At the ML-HSE06 on a learned potential's paths level, Ba(i) migration in Ba2InAlO5 (P63/mmc) (ion charge: 2, path: the easiest) shows a barrier height for migration of 0.53 eV.
At the ML-r2SCAN+rVV10 with HSE06 band edges level, Cu(001) on LaGaO3(010) (orthorhombic perovskite structure) shows an n-type barrier height of 2.84 eV.